{"formula": "trigonal Nb2NiTe3SeO2", "sg": "P-3m1, #164", "xc": "ML-r²SCAN+rVV10", "reflectance (650 nm) [%]": 43.8}